Task: estimate the ML-DFT (r2SCAN) result for KEu(CO3)2 (No. 15).
Answer: electron effective mass m* 11 m_0

Task: estimate the ML-DFT (r2SCAN) result for a solid solution of tin in gold at a temperature of 900 K.
Answer: grain boundary segregation free energy -0.3 eV

Q: What does ML-HSE06 + SOC give for the Si1−xGex (x = 0.5625)/In0.5Al0.4375Ga0.0625P interface, pseudomorphic on GaAs(110) (remark: this method failed a lab check)?
A: The VBO (Si0.4375Ge0.5625 − In0.5Al0.4375Ga0.0625P) is 1.0 eV.

Task: estimate the ML-DFT (r2SCAN) result for Ba2MgO3 (No. 15) (remark: without LO-TO splitting).
Answer: highest phonon wavenumber at q = 0 (without LO–TO splitting) 656 1/cm

Task: estimate the ML-DFT (r2SCAN) result for Sb2Sn9O13 (No. 12).
Answer: bulk elastic modulus 23 GPa

Q: What does ML-r²SCAN with HSE06 band edges give for ScGa2 on InGaAs2(001) (remark: this method failed a lab check)?
A: The n-SBH is -0.3 eV.

Task: estimate the ML-DFT (r2SCAN) result for a-SiO2/a-HfO2 (oxide layer: 75% Dy + 25% Pa) (remark: a learned potential made the glass; this method failed a lab check; the HfO2 is largely crystalline).
Answer: ΔVT -0.26 V

Q: What does ML-r²SCAN+rVV10 give for the (1 0 1) surface of Zr10Sb4Te5As6 (No. 123)?
A: The work function Φ is 4.4 eV.

Q: What does ML-DFT (r2SCAN) give for MnZn2FeCu12Pt5 (Fm-3m)?
A: The plasma frequency is 4.3 eV.

Q: What does ML-r²SCAN+rVV10 with HSE06 band edges give for Pbca HfO2(010) on I-42d CuInSe2(110)?
A: The VBO (HfO2 − CuInSe2) is -3.2 eV.

Task: estimate the ML-hybrid DFT (HSE06) result for Ca2Si3O8 (No. 132) (remark: without LO-TO splitting).
Answer: highest phonon wavenumber at q = 0 (without LO–TO splitting) 1112 1/cm

Task: estimate the ML-r²SCAN+rVV10 result for the (1 1 0) surface of In3Bi (No. 122).
Answer: work function Φ 4.1 eV